All results below come from a machine-learned surrogate that estimates what the named method would give; none is a calculation or measurement. Some random noise has been added.

Entry for a complex of one vacancy and one Sn and two Bi on adjoining lattice sites in diamond cubic Si (Fd-3m): estimated hybrid DFT (HSE06) total neutral-cluster binding energy = 4.5 eV.
If estimated r2SCAN+rVV10 is used for Ni(001) on MgO(001) with 6.3 Zr atoms per square nanometre trapped beneath the film (remark: this method failed a lab check: a work of adhesion's change between two substrates), the resulting relaxed film-substrate work of separation is 1.51 J m⁻².
[estimated r2SCAN+rVV10] The work of separation (relaxed, with the impurity staying on whichever surface gives the lower energy) for the Ba(110)/LaB6(111) boundary decorated with 1.62 ML of H (remark: this method has passed no lab check, and failed one on pairs that react) is about 0.95 J m⁻².
The estimated r2SCAN+rVV10 value of the relaxed work of adhesion for a film of Ba(110) on VC(110) with Al at a dose of 5.5e14 cm^-2 at the interface (remark: this method has passed no lab check, and failed one on pairs that react) is 2.2 J m⁻².
When Pb(001) deposited over 0.58 ML of Cl on Y2SiO5(001) (remark: not checked against measurements) is treated with estimated DFT (r2SCAN), the separation energy per unit area (after relaxation, impurity kept on the side that minimizes the energy) is 0.98 J m⁻².
According to estimated r2SCAN+rVV10, the film-substrate work of separation (including relaxation, with the impurity remaining on the surface where it is more stable) for Ni(001) on rutile-structured TiO2(110) with B at a dose of 1.3e15 cm^-2 between them (remark: this method failed a lab check: a work of adhesion's change between two substrates) equals about 1.77 J m⁻².
For S on O's site next to interstitial Ta in Cu2O (Pn-3m), estimated hybrid DFT (HSE06) gives the binding energy (positive if they attract) (between neutral defects) as about -0.4 eV.
Estimated DFT (r2SCAN) predicts the relaxed adhesion energy (work per area to split the interface, minimized over which surface keeps the impurity) for Be(0001) on MgF2(101) with C at an areal density of 8.9 nm^-2 between them (remark: not checked against measurements) to be 1.0 J m⁻².
Estimated DFT (r2SCAN) | an interstitial Co atom at the junction of amorphous In0.8Nb0.2O1.7 and Si(001) (remark: an idealized interface; a learned potential made the glass) | minimum segregation energy (interface minus semiconductor interior, at the most favourable site) | -0.8 eV
The predicted pair binding energy (energy cost of separating the pair) for neutral defects for Cr_i-H_O in wurtzite beryllium oxide, using estimated hybrid DFT (HSE06), is about 4.1 eV.
Going by estimated hybrid DFT (HSE06), the binding energy (positive if they attract) (between neutral defects) for the Fe_Si-Ru_Zr complex in ZrSiO4 (I4_1/amd, tetragonal) should be about 1.1 eV.
Estimated r2SCAN+rVV10 relaxed work of separation for Sc(0001) deposited over 2.9e14 P atoms per square centimetre on TaN-terminated Ta2N(11-21) (remark: this method has passed no lab check, and failed one on pairs that react): 3.4 J m⁻².
[estimated hybrid DFT (HSE06)] The binding energy (positive if they attract) (between neutral defects) for the oxygen–boron complex (O$_{\mathrm{i}}$–B$_{\mathrm{Si}}$) in zinc-blende SiGe (ordered arrangement of the alloy atoms) is 0.41 eV.
Result for Te at a site normally held by Si at the plane of contact between Rh and Si(001) (remark: an idealized interface), estimated DFT (r2SCAN) level, segregation energy (dopant energy at the best interface site minus that inside the semiconductor): -2.0 eV.
If estimated hybrid DFT (HSE06) is used for Al on Si's site next to Te on Si's site in diamond cubic Si (Fd-3m), the resulting binding energy (positive if they attract) (between neutral defects) is 2.11 eV.
Note on a chlorine–sodium defect pair (Cl_O–Na_i) in theta-alumina: association energy (neutral pair from neutral constituents, energy released on pairing) with estimated hybrid DFT (HSE06) is -0.4 eV.
[estimated DFT (r2SCAN)] The separation energy per unit area (after relaxation, impurity kept on the side that minimizes the energy) for Cu(001) on Sr-terminated SrMoO3(001) with 8.9 Cl atoms per square nanometre trapped beneath the film (remark: not checked against measurements) is 0.37 J m⁻².
